Surrogate-model predictions

Crystal; Symmetry; System; Theory; Result
wurtzite AlN; P63mc; Sc on Al's site next to interstitial O; estimated DFT-HSE06; binding energy of the complex for Fermi energy at the conduction band edge (positive if bound) 0.77 eV
B4 ZnO; -; Se–S defect pair (Se_O–S_O); estimated DFT-HSE06; binding energy of the complex for S_O⁰ + Se_O⁺¹ → (S_O-Se_O)⁺¹ (positive if bound) 0.35 eV
monoclinic HfO2; P21/c; W–Be defect pair (W_Hf–Be_Hf); ML-estimated DFT-HSE06; binding energy of the complex for Be_Hf⁰ + W_Hf⁺² → (Be_Hf-W_Hf)⁺² (positive if bound) 0.54 eV
monoclinic Ga2O3; -; vacancy–C defect pair (V_Ga–C_O); surrogate DFT-HSE06; binding energy of the complex for C_O⁺⁴ + V_Ga⁰ → (C_O-V_Ga)⁺⁴ (positive if bound) 7.1 eV
4H-SiC; -; Li–Cu defect pair (Li_i–Cu_i); ML-predicted DFT-HSE06; binding energy of the complex for Cu_i⁺¹ + Li_i⁺¹ → (Cu_i-Li_i)⁺² (positive if bound) 0 eV
wurtzite GaN; -; Sc–Nb defect pair (Sc_Ga–Nb_Ga); estimated DFT-HSE06; binding energy of the complex for neutral defects (positive if bound) 0.22 eV
α-Ge; -; N–Co defect pair (N_i–Co_i); ML-predicted DFT-HSE06; binding energy of the complex for Co_i⁺¹ + N_i⁻¹ → (Co_i-N_i)⁰ (positive if bound) 1.1 eV
A-La2O3; -; vacancy–Mn defect pair (V_O–Mn_La); ML-estimated DFT-HSE06; binding energy of the complex for Mn_La⁺² + V_O⁺² → (Mn_La-V_O)⁺⁴ (positive if bound) 0.11 eV
corundum (Al2O3); -; Li–Li defect pair (Li_Al–Li_Al); estimated DFT-HSE06; binding energy of the complex for neutral defects (positive if bound) 1.42 eV
zinc blende GaAs; F-43m; vacancy–Nb defect pair (V_Ga–Nb_Ga); ML-predicted DFT-HSE06; binding energy of the complex for neutral defects (positive if bound) 1.7 eV
c-BAs; -; K–Sc defect pair (K_i–Sc_B); estimated DFT-HSE06; binding energy of the complex for Fermi energy at the conduction band edge (positive if bound) 0.35 eV
hafnium zirconium oxide (HfZrO4); Pc; In–Ga defect pair (In_Hf–Ga_Hf), an ordered alloy; ML-predicted DFT-HSE06; binding energy of the complex for Fermi energy at the conduction band edge (positive if bound) -0.22 eV